Output of a DFT surrogate for known or invented materials (not first-principles results):

formula; symmetry; functional; remark; predicted band gap [eV]
KNaNdNbO5; P4/nmm; ML-GW (G0W0@r2SCAN); 4f levels left out; 5.72
Mg1 Pb3 Se14 Sn2 Ti3; P4/mmm; ML-HSE; -; 0.62
Hf1 La1 O6 Sb1; P-31c; ML-HSE; -; 5.43
PbMg8Pt3Se12 (lead magnesium platinum selenide); P1; ML-DD-r2SCANH with spin-orbit coupling; -; 1.01
Ti3Co2Sn3 intermetallic; P-62m; ML-HSE; -; 0.00
Co2 O35 Sc2 Ti6 Tl15; P-1; ML-HSE; -; 0.91
B1 Ga1 H3 K1 O10 P2; C2/c; ML-HSE; -; 7.20
BeCr2Se4 (beryllium chromium selenide); Fd-3m; ML-HSE; -; 1.33
OsSn4; Ccce; ML-HSE; -; 0.00
Au3 Ge2 Rh1 Ru2 Ti6; I4mm; ML-HSE; -; 0.00
SrAl2As2O7; R-3; ML-G0W0 with spin-orbit coupling; -; 6.94
KNaAgPS4; I-4; ML-DD-r2SCANH with spin-orbit coupling; -; 3.83
C4H5F2NO2; P21/c; ML-HSE; -; 5.83
Ge1 O7 Si1 Sm2; C222; ML-GW (G0W0@HSE06); 4f levels left out; 7.32
Cs2VBr5 (cesium vanadium bromide); I4mm; ML-HSE; -; 2.81
Th3Ni3P4 (thorium nickel phosphide); I-43d; ML-HSEsol; -; 0.86